{"formula": "Al₂GaSb₃", "sg": "Cc", "case": "Sn_Ga", "xc": "ML-DFT-HSE06", "remark": "further charges may be stable", "charge-state transition level (1-/0) referenced to the VBM [eV]": 1.45}
{"formula": "RhBi2 on c-BN(110)", "xc": "ML-DFT-r2SCAN", "specific interfacial energy [J/m²]": 3.65}
{"formula": "GaN–Hf₀.₇Sc₀.₃O₁.₅₉N₀.₁₈ interface", "xc": "ML-r²SCAN with hybrid band edges", "remark": "a learned potential made the glass; this method failed a lab check", "conduction band lineup (Hf₀.₇Sc₀.₃O₁.₅₉N₀.₁₈ measured from GaN) [eV]": 1.55}
{"formula": "SnSe(010) [Cmcm]/CuRhO₂(011̄2) [R3̄m] stack", "xc": "ML-r²SCAN+rVV10", "remark": "this method failed a lab check", "separation work [J/m²]": 0.98}
{"formula": "MnK₂Si₃O₈", "sg": "P1", "xc": "ML-r²SCAN+U", "effective hole mass [m0]": 22.8}
{"formula": "AlSb(001) covered by RhGa", "xc": "ML-r²SCAN with HSE06 band edges", "remark": "this method failed a lab check", "n-type Schottky barrier [eV]": 1.01}
{"formula": "BeCN2", "sg": "Pca21", "case": "interstitial N, in the growth that favours it most", "xc": "ML-r²SCAN with HSE06 band edges", "remark": "further charges may be stable", "midgap formation energy [eV]": 5.09}
{"formula": "CeV3O9", "sg": "C2/m", "xc": "ML-DFT-HSE06", "predicted bandgap [eV]": 1.69}
{"formula": "TaAs(001) [I4₁md]/Si(110) [Fd3̄m] stack", "xc": "ML-r²SCAN+rVV10", "remark": "this method failed a lab check", "separation work [J/m²]": 3.96}
{"formula": "Mg₁₅Sr₅Te₈P₈", "sg": "P2₁2₁2", "xc": "ML-DFT-r2SCAN", "clamped-ion dielectric permittivity ε(∞)": 6.47}
{"formula": "amorphous Hf68N32 oxide", "xc": "ML-r²SCAN with HSE06's shift", "remark": "a learned potential made the glass; this method failed a lab check", "predicted band gap energy by the Tauc method [eV]": 4.17}
{"formula": "ZnYCsS₃", "sg": "Cmcm", "case": "Zn_Y–Y_Zn double antisite, charge: 0", "xc": "ML-r²SCAN+rVV10", "close anti-site pair energy [eV]": 2.36}